compound & space group & functional & refractive index at 589 nm \\
\hline
orthorhombic PdK2Se2 & Cmc2_1 & ML-r2SCAN shifted to the HSE06 gap & 2.83 \\